Estimates, from a fitted model

# ML-estimated electronic permittivity
AgDySe2 | 7.4
Cd2CaSb0.06As1.94 | 11.9
SnNb2Se6 | 14.7
TeBr4 | 5.3
LuSbO4 | 3.82
CdZnSi2As4 | 10.6
Mg2CuSe2F2 | 5.1
Cs0.83Fe1.72Se1.8S0.2 (No. 139) | 6.0